Values estimated by a neural network for materials that may not exist:

At the ML-r2SCAN level, the (001) face of tetragonal LuSi₇Ni₂Ir₉ (I4/mmm, no. 139) shows a ΔE_S* (r2SCAN) of -1.80 eV. At the ML-RPBE level, the (0001) face of hexagonal Mn₆W₃Sn₇Ge₂ (P6mm, no. 183) shows a ΔE_H (RPBE) of -0.55 eV. According to ML-RPBE, the (100) face of tetragonal TiPd₄Au₄ (I4/mmm, no. 139) has a RPBE Ead(CH₃) of 0.77 eV. At the ML-RPBE level, the (120) face of orthorhombic Pd₃PtInAl (Pmn2₁, no. 31) shows a RPBE Ead(CO) of -1.35 eV. At the ML-r2SCAN level, the (010) face of monoclinic Ni₂Ir₂Pt (C2/m, no. 12) shows a *NH₃ adsorption energy ΔE from r2SCAN of -1.24 eV. At the ML-RPBE level, the (010) face of orthorhombic LiTiB (Cmcm, no. 63) shows a ΔE_H (RPBE) of -0.29 eV. At the ML-r2SCAN level, the (011̄1) face of trigonal CaMnTiN₃ (P3̄m1, no. 164) shows a ΔE_O* (r2SCAN) of -0.26 eV. According to an ML model of the study of adsorption in HSE06 (starting from r²SCAN+rVV10's structures), the (001) surface of AuCdO (C2/m) has a ΔE_Cl* (HSE06) of 0.02 eV. At the ML-RPBE level, the (111) face of cubic PbO (Fm3̄m, no. 225) shows a ΔE_O (RPBE) of 2.56 eV. At the ML model of the study of adsorption in HSE06 (starting from r²SCAN's structures) level, the (11-21) surface of DyNi3B2 (P6/mmm) shows a ΔE_O* (HSE06) of -1.85 eV. According to ML-RPBE, the (001) face of monoclinic LaO₂Si₂ (P2₁/c, no. 14) has a ΔE_O (RPBE) of -1.10 eV. At the ML-BEEF-vdW, on RPBE's structures level, the (010) face of orthorhombic ZnCdTe₂ (Pna2₁, no. 33) shows an energy of adsorption Ead of carbon at the BEEF-vdW level of 4.80 eV. At the ML-r2SCAN level, the (110) surface of Fe5Sn2Ge (I4/mcm) shows a *COOH adsorption energy ΔE from r2SCAN of -1.17 eV. According to ML-r2SCAN, the (10-11) surface of LaYCu2GeSi (P3m1) has a *OH adsorption energy ΔE from r2SCAN of -2.28 eV. According to an ML model of the study of adsorption in HSE06 (starting from r²SCAN's structures), the (100) face of cubic Hf₃As₃Te (I4̄3m, no. 217) has an E_ads of OH (HSE06) of -0.88 eV. At the ML-RPBE level, the (010) surface of FeMoTa2O8 (Cmm2) shows a ΔE_O (RPBE) of 0.71 eV. According to ML-RPBE, the (211) face of tetragonal MnCoNi₂ (P4/mmm, no. 123) has a ΔE_O (RPBE) of -0.40 eV. According to ML-r2SCAN, the (131) face of orthorhombic GeIn₅ (Cmmm, no. 65) has a ΔE_H* (r2SCAN) of 0.39 eV. At the ML model of the study of adsorption in HSE06 (starting from r²SCAN's structures) level, the (001) face of monoclinic Cu₂ZnNiO₅ (C2/m, no. 12) shows an E_ads of OH (HSE06) of 1.62 eV. According to an ML model of the study of adsorption in HSE06 (starting from r²SCAN+rVV10's structures), the (101) face of monoclinic Ne₂Nb₃Co₃Sb₃ (P2₁, no. 4) has a ΔE_H* (HSE06) of -1.06 eV. At the ML model of the study of adsorption in HSE06+D4 (starting from r²SCAN+rVV10's structures) level, the (100) face of tetragonal Be₂SnSiP₄ (I4̄, no. 82) shows an adsorption energy E_ads of CO calculated using HSE06 with the D4 dispersion correction of -1.22 eV. At the ML-r2SCAN level, the (201) face of orthorhombic Mo₃TiN₄ (Cmmm, no. 65) shows a *NH₃ adsorption energy ΔE from r2SCAN of -0.93 eV. According to ML-BEEF-vdW, on RPBE's structures, the (102) face of tetragonal Ga₂AgAu₆ (P4̄2m, no. 111) has a CO adsorption energy (BEEF-vdW) of -0.25 eV. At the ML-RPBE level, the (100) surface of VMnNi2Sb2 (F-43m) shows a ΔE_O (RPBE) of -0.60 eV. According to an ML model of the study of adsorption in HSE06+D4 (starting from r²SCAN's structures), the (101̄1) face of hexagonal Mg₅Zr₆CoSn₃ (P6̄m2, no. 187) has an adsorption energy E_ads of CO calculated using HSE06 with the D4 dispersion correction of -2.98 eV. At the ML-RPBE level, the (100) face of orthorhombic Sc₃C₂ (Pnma, no. 62) shows a ΔE_C (RPBE) of 1.63 eV. At the ML model of the study of adsorption in HSE06+D4 (starting from r²SCAN's structures) level, the (001) surface of MnIrPt (P4mm) shows an adsorption energy E_ads of CO calculated using HSE06 with the D4 dispersion correction of -1.87 eV. According to ML-RPBE, the (001) face of monoclinic TlV₃O₈ (P2₁/m, no. 11) has a ΔE_H (RPBE) of -0.23 eV. According to ML-r2SCAN, the (112) face of monoclinic La₆NiAu₂ (P2₁/c, no. 14) has a *COOH adsorption energy ΔE from r2SCAN of -2.98 eV. At the ML-RPBE level, the (010) face of orthorhombic GeVO₄ (Cmmm, no. 65) shows a RPBE Ead(CO) of -0.06 eV. According to ML-r2SCAN, the (112̄1) face of hexagonal Sc₁₀Si₃As₃ (P6̄2m, no. 189) has a ΔE_F* (r2SCAN) of -3.38 eV. At the ML model of the study of adsorption in HSE06+D4 (starting from r²SCAN's structures) level, the (010) surface of La6Ti8Cu6B14Au5 (P-1) shows an adsorption energy E_ads of CH₃ calculated using HSE06 with the D4 dispersion correction of 0.01 eV.